Estimated by a model fitted to DFT

{"compound": "P63/mcm Hf5Al3N(10-10) on Pm-3m CoAl(110)", "method": "ML-estimated r2SCAN+rVV10", "interfacial work of separation [J m⁻²]": 3.74}
{"compound": "HfGe₂(001)/RbLuSe₂(101̄4) junction", "method": "ML-estimated r2SCAN+rVV10", "remark": "this method failed a lab check: work of separation", "interfacial work of separation [J m⁻²]": 0.65}